ML-r2SCAN predicts that ZnRh₅Ca₂B₂ (P4/mbm, #127) has a real part ε_1 of the complex permittivity for 633 nm light of 0.0.
ML-r2SCAN gives In₂Ag₂Sr₂Ba (R3̄m, #166) a real part ε_1 of the complex permittivity for 633 nm light of -7.1.
ML-r2SCAN gives Rh₃Pd₁₆CoMn₂ (P2/m, #10) a real part ε_1 of the complex permittivity for 633 nm light of -13.7.
ML-r2SCAN gives Pd2NbAl (P4/mmm) a real part ε_1 of the complex permittivity for 633 nm light of -5.6.
ML-r2SCAN gives AlPt₄Ba₂ (P2₁/m, #11) a real part ε_1 of the complex permittivity for 633 nm light of 3.0.
ML-r2SCAN predicts that AuAg₂Ga₆Y₃La₆ (P3m1, #156) has a real part ε_1 of the complex permittivity for 633 nm light of -2.5.
ML-r2SCAN gives InZn₃Ca₄Sr₂ (Pm3̄m, #221) a real part ε_1 of the complex permittivity for 633 nm light of -7.2.
ML-r2SCAN gives Al₂CoCaAs (I4mm, #107) a real part ε_1 of the complex permittivity for 633 nm light of 7.4.
ML-r2SCAN gives Ag5Au4Sb (P-1) a real part ε_1 of the complex permittivity for 633 nm light of -16.3.
ML-r2SCAN predicts that SnZn₃Ag₄La₂ (P4̄m2, #115) has a real part ε_1 of the complex permittivity for 633 nm light of -9.6.
ML-r2SCAN predicts that Zn₂Cu₃Y (Cmmm, #65) has a real part ε_1 of the complex permittivity for 633 nm light of -12.0.
ML-r2SCAN gives Ta2WMn (P4/mmm) a real part ε_1 of the complex permittivity for 633 nm light of 5.4.